Estimates from a network trained on simulations (not first-principles results):

[ML-r²SCAN+U] Cr5Li2O28S6Ti3 in #12: bandgap pressure coefficient α_P = -10 meV/GPa
[ML-r²SCAN+rVV10] Zn4Mg[B4O6(OH)6](CO3)2 in C2/m: bandgap pressure coefficient α_P = 49 meV/GPa
[ML-r²SCAN+rVV10] INa3O in #194: bandgap pressure coefficient α_P = 112 meV/GPa
[ML-r²SCAN+rVV10] Ge8H4MnO4 in #13: bandgap pressure coefficient α_P = -115 meV/GPa
[ML-r²SCAN+rVV10] Al2Na7Sb5 in #11: bandgap pressure coefficient α_P = 5 meV/GPa
[ML-r²SCAN+rVV10] C12H8GaO10 in #12: bandgap pressure coefficient α_P = -61 meV/GPa
[ML-r²SCAN+rVV10] H8Hf2NO3P in #4: bandgap pressure coefficient α_P = -13 meV/GPa
[ML-r²SCAN+U] Ba6Pa2Ga3RhO18 in Cc: bandgap pressure coefficient α_P = -1 meV/GPa
[ML-r2SCAN] CaF6Ru in #2: bandgap pressure coefficient α_P = -7 meV/GPa
[ML-r²SCAN+rVV10] CdCl6Cs4 in #167: bandgap pressure coefficient α_P = 89 meV/GPa
[ML-r²SCAN+U] O6RuScTi in #163: bandgap pressure coefficient α_P = -3 meV/GPa
[ML-r2SCAN] Ca2O5Y2 in #12: bandgap pressure coefficient α_P = 1 meV/GPa
[ML-r²SCAN+rVV10] Sn3SrTe4 in #139: bandgap pressure coefficient α_P = -58 meV/GPa
[ML-r²SCAN+rVV10] TiS2O8 in P-31c: bandgap pressure coefficient α_P = 31 meV/GPa
[ML-r2SCAN] Sm2O3 in Ia-3 (remark: 4f levels left out): bandgap pressure coefficient α_P = 22 meV/GPa
[ML-r²SCAN+U] gillespite-type CaCrO10Si4: bandgap pressure coefficient α_P = -20 meV/GPa
[ML-r²SCAN+U] CaMn2O12Si4 in #5: bandgap pressure coefficient α_P = 15 meV/GPa
[ML-r²SCAN+rVV10] C3H9AsN6O4 in P-1: bandgap pressure coefficient α_P = -70 meV/GPa
[ML-r²SCAN+U+rVV10] TlMo2O2F7 in P-1: bandgap pressure coefficient α_P = -62 meV/GPa
[ML-r²SCAN+rVV10] BiP3S6 in #11: bandgap pressure coefficient α_P = 16 meV/GPa
[ML-r2SCAN] La3LuW6S18O6 in P-421m: bandgap pressure coefficient α_P = -31 meV/GPa
[ML-r²SCAN+rVV10] ClSeY in #155: bandgap pressure coefficient α_P = -92 meV/GPa
[ML-r2SCAN] Cs4F21K2Sc3Zn3 in #44: bandgap pressure coefficient α_P = 10 meV/GPa
[ML-r²SCAN+rVV10] H12Mg16O5Pb in #13: bandgap pressure coefficient α_P = -8 meV/GPa